Output of a DFT surrogate for real and hypothetical materials

When a-Fe79Hf7B14 is calculated with ML-DFT (r2SCAN) (remark: a learned potential made the glass), the formation energy relative to the pure elements is 0.03 eV per atom.